1. melt-quenched amorphous In–Ga–Te–Se (20 at.% In, 13 at.% Ga, 20 at.% Te and 47 at.% Se): ML-r²SCAN with HSE06's shift (remark: a learned potential made the glass; this method failed a lab check) estimated Tauc band gap 1.06 eV
2. amorphous Ta39Lu29Hf23Si9 oxide: ML-r²SCAN with HSE06's shift (remark: a learned potential made the glass; this method failed a lab check) estimated Tauc band gap 4.98 eV
3. amorphous Sr59Si9Se32: ML-r²SCAN with HSE06's shift (remark: a learned potential made the glass; this method failed a lab check) estimated Tauc band gap 1.96 eV
4. amorphous Hf94Al6 oxynitride with 33% N: ML-r²SCAN with HSE06's shift (remark: a learned potential made the glass; this method failed a lab check) estimated Tauc band gap 3.61 eV
5. amorphous Sn56S25Si11Zn8 oxide: ML-r²SCAN with HSE06's shift (remark: a learned potential made the glass; this method failed a lab check) estimated Tauc band gap 3.29 eV
6. melt-quenched amorphous Ge–Te–S (25 at.% Ge, 29 at.% Te and 46 at.% S): ML-r²SCAN with HSE06's shift (remark: a learned potential made the glass; this method failed a lab check) estimated Tauc band gap 1.18 eV
7. melt-quenched amorphous Ge–Sb–Te (9 at.% Ge, 8 at.% Sb and 83 at.% Te): ML-r²SCAN with HSE06's shift (remark: a learned potential made the glass; this method failed a lab check) estimated Tauc band gap 0.52 eV
8. melt-quenched amorphous ZrTaOx (Zr:Ta = 75:25): ML-r²SCAN with HSE06's shift (remark: a learned potential made the glass; this method failed a lab check) estimated Tauc band gap 4.88 eV
9. melt-quenched amorphous AlSiHfZrOx (Al:Si:Hf:Zr = 41:28:17:14): ML-r²SCAN with HSE06's shift (remark: a learned potential made the glass; this method failed a lab check) estimated Tauc band gap 5.69 eV
10. melt-quenched amorphous silicon boron phosphorus oxide (B/(Si+B+P) = 0.15, P/(Si+B+P) = 0.08): ML-r²SCAN with HSE06's shift (remark: a learned potential made the glass; this method failed a lab check) estimated Tauc band gap 8.10 eV
11. amorphous As19Sb34S27Se20: ML-r²SCAN with HSE06's shift (remark: a learned potential made the glass; this method failed a lab check) estimated Tauc band gap 1.21 eV
12. amorphous Se62Hf32Zn6 oxide: ML-r²SCAN with HSE06's shift (remark: a learned potential made the glass; this method failed a lab check) estimated Tauc band gap 4.69 eV
13. melt-quenched amorphous SiYZrOx (Si:Y:Zr = 61:28:11): ML-r²SCAN with HSE06's shift (remark: a learned potential made the glass; this method failed a lab check) estimated Tauc band gap 5.92 eV
14. melt-quenched amorphous tin silicon indium oxide (Si/(Sn+Si+In) = 0.15, In/(Sn+Si+In) = 0.05): ML-r²SCAN with HSE06's shift (remark: a learned potential made the glass; this method failed a lab check) estimated Tauc band gap 2.50 eV
15. melt-quenched amorphous Si-Y-Al-O-N (cation ratio Si:Y:Al = 46:44:10, N/(N+O) = 0.35): ML-r²SCAN with HSE06's shift (remark: a learned potential made the glass; this method failed a lab check) estimated Tauc band gap 4.54 eV
16. amorphous Ti49Ga35Si16 oxide: ML-r²SCAN with HSE06's shift (remark: a learned potential made the glass; this method failed a lab check) estimated Tauc band gap 4.28 eV
17. melt-quenched amorphous TeTaSiOx (Te:Ta:Si = 44:42:14): ML-r²SCAN with HSE06's shift (remark: a learned potential made the glass; this method failed a lab check) estimated Tauc band gap 4.03 eV
18. melt-quenched amorphous TiCaHfOx (Ti:Ca:Hf = 62:28:10): ML-r²SCAN with HSE06's shift (remark: a learned potential made the glass; this method failed a lab check) estimated Tauc band gap 4.31 eV
19. melt-quenched amorphous GaGeSe (atomic ratio Ga:Ge:Se = 20:10:70): ML-r²SCAN with HSE06's shift (remark: a learned potential made the glass; this method failed a lab check) estimated Tauc band gap 1.51 eV
20. amorphous B72Si28 oxide: ML-r²SCAN with HSE06's shift (remark: a learned potential made the glass; this method failed a lab check) estimated Tauc band gap 8.08 eV
21. amorphous Sc28As38Si16Se18: ML-r²SCAN with HSE06's shift (remark: a learned potential made the glass; this method failed a lab check) estimated Tauc band gap 1.89 eV
22. melt-quenched amorphous Ge–Te–Se (31 at.% Ge, 39 at.% Te and 30 at.% Se): ML-r²SCAN with HSE06's shift (remark: a learned potential made the glass; this method failed a lab check) estimated Tauc band gap 0.81 eV
23. melt-quenched amorphous HfTiMgOx (Hf:Ti:Mg = 67:25:8): ML-r²SCAN with HSE06's shift (remark: a learned potential made the glass; this method failed a lab check) estimated Tauc band gap 4.33 eV
24. amorphous Al64Sr22Si14 oxide: ML-r²SCAN with HSE06's shift (remark: a learned potential made the glass; this method failed a lab check) estimated Tauc band gap 5.64 eV